Output of a DFT surrogate for materials that may not exist

We ran ML-HSE06 on a (001)-oriented surface of VOF3 (space group P2_1/c, No. 14) (from the bulk band edges) and found that its E_vac − E_VBM is 11.4 eV.